Estimated by a model fitted to DFT

With estimated r2SCAN+rVV10, we obtain for cubic BaMoO3(110) on orthorhombic P2O5(100) (remark: this method failed a lab check: work of separation) a work of separation of 1.1 J/m².